Estimated by a model fitted to DFT

## copper indium telluride (001) covered by OsAl$_2$(001)
estimated r2SCAN+rVV10 results
separation work: 1.5 J/m2

## Zr$_2$N$_2$S(0001) covered by cadmium bromide (0001) [4H polytype]
estimated r2SCAN+rVV10 results
separation work: 0.25 J/m2

## Cd(0001) on Na2O(110) (antifluorite structure)
estimated r2SCAN+rVV10 results
remark: this method failed a lab check: a work of adhesion's change between two substrates
ideal work of separation (W$_{sep}$): 0.78 J/m2

## zinc fluoride (100) covered by CuBSe$_2$(101)
estimated r2SCAN+rVV10 results
separation work: 0.41 J/m2

## Pt$_5$Se$_4$(001) covered by PdCu$_3$(100)
estimated r2SCAN+rVV10 results
separation work: 2.03 J/m2

## disilicon dinitride oxide (100) covered by titanium trialuminide (101)
estimated r2SCAN+rVV10 results
remark: this method failed a lab check: work of separation
separation work: 3.06 J/m2

## Cmcm TiSi2(021) on P63/mmc Os(0001)
estimated r2SCAN+rVV10 results
separation work: 4.49 J/m2

## C2/m Pt3Si(110) on I4/mcm V5Si3(101)
estimated r2SCAN+rVV10 results
separation work: 4.17 J/m2